Y₂ZnSe₄ spinel / ML-r2SCAN meta-GGA / static k value 14.7
Ti6IrNbO16 in C2 / ML-r2SCAN+U and HSE06 / static k value 76
ScSbSe₃ in P321 / ML-r2SCANh / static k value 32.5
RbCsSiF₆ in Pbcm / ML-r2SCAN meta-GGA / static k value 5.74
Cs4Pr2Mg2Se4S5 in P-1 / ML-r2SCAN and r2SCAN+rVV10 / static k value 8.9
Mg2ZrMnGa4Se11 in P-1 / ML-r2SCAN+rVV10 / static k value 14.1
LuRbK₂GeF₁₀ in Pm / ML-r2SCAN and HSE06 / static k value 6.46
IrSbSe₄ in P1̄ / ML-r2SCAN and r2SCAN+rVV10 / static k value 23.2
ZnBe2Se3 in C2 / ML-r2SCAN and r2SCAN+rVV10 / static k value 8.4
MnSn₂La₂BaO₉ in Cmmm / ML-r2SCAN+U and HSE06 / static k value 25.6
InScTeO6 in I-4 / ML-r2SCAN meta-GGA / static k value 15.9
GaZnSbTe in R3m / ML-HSEsol / static k value 12.3
AlAsS4 in I-4 / ML-HSEsol / static k value 7.0
YBiSe3 in P21/m / ML-r2SCAN and r2SCAN+rVV10 / static k value 23.8
Hg₂Ra₉Se₉ in Cmcm / ML-r2SCAN and r2SCAN+rVV10 / static k value 12.8
TlGaTe2 in C2 / ML-r2SCAN meta-GGA / static k value 26.2